A machine-learned model estimated all of the following values to approximate the stated functional; they are not calculations or measurements. Some random noise has been added.

In ML-estimated HSE06, the binding energy Eb (energy cost of separating the pair) for neutral pair from neutral constituents associated with a pair made of an As atom occupying a Si lattice site and an As atom occupying a Si lattice site in zinc-blende Si0.5Ge0.5 (F-43m, an ordered alloy) is about 0.5 eV.
The ML-estimated HSE06 value of the sequential binding energy (energy with which the preformed neutral cluster holds one further neutral interstitial) for the complex formed when a single Cu interstitial joins a single InV defect in diamond-cubic Ge (Fd-3m) is 2.7 eV.
Our ML-estimated HSE06 estimate of the binding energy for neutral defects (> 0 is attractive) for Au_i-Mg_Ge in diamond-cubic Ge (Fd-3m, #227) is 2.4 eV.
For interstitial Co next to interstitial Ni in diamond cubic Si (Fd-3m), the pair binding energy (neutral pair from neutral constituents, positive if bound) at the ML-estimated HSE06 level of theory is 0.9 eV.
Entry for Al on Si's site next to Cl on Si's site in diamond cubic Si (Fd-3m): ML-estimated HSE06 pair binding energy for neutral pair from neutral constituents (positive = bound) = 2.11 eV.
The total complex binding energy (summed formation energies of the neutral constituents minus that of the neutral cluster) for the dopant-decorated vacancy Al4V in silicon-I, according to ML-estimated HSE06, is 4.9 eV.
